Estimated by a model fitted to DFT

compound, method, remark, interfacial work of separation [J/m2]
B₆P(10-11) [R-3m]/Cs₂GeF₆(110) [Fm-3m] interface, ML-estimated r2SCAN+rVV10, -, 0.97
Fm-3m Pt(111) on Fdd2 Ba3P4(010), ML-estimated r2SCAN+rVV10, this method failed a lab check: work of separation, 2.03